Surrogate-model predictions for possibly hypothetical materials.

Crystal, Space group, Case, Theory, Work function Φ [eV]
ScZr2SnO2, #194, (10-10)-oriented surface, ML-r²SCAN, 3.3
La2Pd3InGe4, P-4m2, (001) surface, ML-r²SCAN, 3.9
Ni3Sn2Se2, #166, (10-11)-oriented surface, ML-r²SCAN, 4.7
Ga3S, #166, (10-14)-oriented surface, ML-r²SCAN+rVV10, 4.2